Machine-learning estimates, not calculations

Task: estimate the estimated r2SCAN+rVV10 result for I4/mcm Mo2B(211) on Cmcm YGe(010).
Answer: separation work 3.4 J m-2

Q: What does estimated r2SCAN+rVV10 give for TiAl(001) on Ti(10-10)?
A: The separation work is 4.3 J m-2.

Q: What does estimated r2SCAN+rVV10 give for CoGa3(001) on SnF4(001) (remark: this method failed a lab check: work of separation)?
A: The separation work is 0.7 J m-2.

Q: What does estimated r2SCAN+rVV10 give for Nb2Se(001) on GaSe(0001) [P6_3/mmc] (remark: this method failed a lab check: work of separation)?
A: The separation work is 0.5 J m-2.

Task: estimate the estimated r2SCAN+rVV10 result for ScGe2(021) on LiGa(111).
Answer: separation work 1.4 J m-2

Task: estimate the estimated r2SCAN+rVV10 result for CaSO4(001) on AlNbO4(001).
Answer: separation work 0.5 J m-2

Task: estimate the estimated r2SCAN+rVV10 result for Cr5B3(001) on Sr2ZnN2(001) (remark: this method failed a lab check: work of separation).
Answer: separation work 3.3 J m-2

Task: estimate the estimated r2SCAN+rVV10 result for body-centered cubic W(100) on Cu2CdSnTe4(001) (remark: this method failed a lab check: work of separation).
Answer: separation work 2.7 J m-2